Surrogate-model predictions

surrogate HSE06 predicts that an extra, interstitial oxygen atom beside an Al_Mg substitution in rock-salt MgO (remark: shallow levels aren't counted) has a location of ε(+1/-1) above the valence band edge of 4 eV. estimated HSE06 predicts that C on the Si sublattice in the first coordination shell of substitutional In on the Si site in 4H-SiC (P63mc) (remark: shallow levels aren't counted) has a 0/-1 level relative to the VBM of 0.67 eV. ML-estimated HSE06 predicts that bromine at an oxygen site next to an aluminum vacancy in α-Al2O3 (remark: shallow levels aren't counted) has a location of ε(+2/+1) above the valence band edge of 0.81 eV. ML-HSE06 predicts that an interstitial Cr atom paired with the Cl interstitial at nearest-neighbour distance in monoclinic ZrO2 (remark: shallow levels aren't counted) has a transition level above valence band (0/-1) of 4.14 eV. ML-estimated HSE06 predicts that the oxygen vacancy beside a Si_O substitution in rutile SnO2 (remark: shallow levels aren't counted) has a ε(+1/0) above the valence band maximum of 2.59 eV. estimated HSE06 predicts that the Mg_Hf-O_i pair in polar orthorhombic HfO2 (remark: shallow levels aren't counted) has a transition level above valence band (-2/-4) of 2.72 eV. ML-predicted HSE06 gives the S_O-Co_i pair in rutile GeO2 (remark: shallow levels aren't counted) a transition level above valence band (+5/+3) of 0.15 eV. ML-estimated HSE06 predicts that the O interstitial with Fe substituting for Si as its nearest neighbour in α-quartz SiO2 (remark: shallow levels aren't counted) has a -1/-2 charge-state transition energy above the VBM of 5.11 eV. surrogate HSE06 gives a Ge_Si substitution paired with a C_i interstitial in SiGe, ordered as zinc blende (the real alloy is random) (remark: shallow levels aren't counted) a transition level for +1/0 relative to the VBM of 0.12 eV. surrogate HSE06 gives the Fe_Ga-Fe_i complex in β-Ga2O3 (remark: shallow levels aren't counted) a ε(+2/+1) − E_V of 1.91 eV. ML-estimated HSE06 gives interstitial Cu as a nearest neighbour of the Te_C substitutional defect in diamond (remark: shallow levels aren't counted) a transition level above valence band (+3/+1) of 1.05 eV. ML-estimated HSE06 gives the Ba_Ge-Ga_Ge pair in diamond-cubic Ge (Fd-3m) (remark: shallow levels aren't counted) a transition level above valence band (0/-1) of 0.39 eV. ML-predicted HSE06 gives the Be_W-La_W complex in 2H-WSe2 (remark: shallow levels aren't counted) a thermodynamic -1/-2 level above the valence band of 0.94 eV. ML-estimated HSE06 predicts that N substituting for As with an extra Cr atom between lattice sites as its nearest neighbour in zinc-blende GaAs (F-43m) (remark: shallow levels aren't counted) has an energy of the +2/+1 transition above the valence band top of 0.02 eV. estimated HSE06 gives a Ti atom occupying a W site paired with the W vacancy in bulk 2H-WS2 (remark: shallow levels aren't counted) a transition level above valence band (0/-1) of 0.06 eV. ML-estimated HSE06 predicts that S occupying one O site with the F_O substitutional defect as its nearest neighbour in bixbyite In2O3 (remark: shallow levels aren't counted) has a transition level above valence band (+3/+1) of 1.23 eV. ML-HSE06 gives a nearest-neighbor pair of W replacing a Mo atom and a Be_Mo substitution in bulk 2H-MoS2 (remark: shallow levels aren't counted) a transition level above valence band (-1/-2) of 0.59 eV. ML-predicted HSE06 predicts that Al on Ca's site next to interstitial F in fluorite CaF2 (remark: shallow levels aren't counted) has a ε(+1/0) above the valence band maximum of 1.32 eV. ML-predicted HSE06 predicts that a nearest-neighbor pair of a N_i interstitial and a Sn atom occupying a La site in hexagonal La2O3 (P-3m1) (remark: shallow levels aren't counted) has a (0/-2) level measured from the valence band maximum of 3.79 eV. surrogate HSE06 gives an indium atom occupying a lanthanum site paired with a Cr_i interstitial in rhombohedral perovskite LaAlO3 (remark: shallow levels aren't counted) a thermodynamic +2/+1 level above the valence band of 2.72 eV. estimated HSE06 gives Mo on Si's site next to Ta on Si's site in sinoite (Si2N2O) (remark: shallow levels aren't counted) a +1/0 ionization level above the VBM of 3.79 eV. surrogate HSE06 gives a nearest-neighbor pair of Re replacing a B atom and C substituting for N in BN (F-43m) (remark: shallow levels aren't counted) a ε(0/-1) referenced to the valence band edge of 4.91 eV. estimated HSE06 predicts that the nearest-neighbour configuration of an extra Cu atom between lattice sites and F on the O sublattice in wurtzite BeO (P63mc) (remark: shallow levels aren't counted) has a ε(+2/0) − E_V of 5.96 eV. ML-estimated HSE06 gives the Sr-on-In substitution with Sr substituting for In as its nearest neighbour in zinc-blende InP (remark: shallow levels aren't counted) a 0/-2 level, VBM-referenced of 0.46 eV.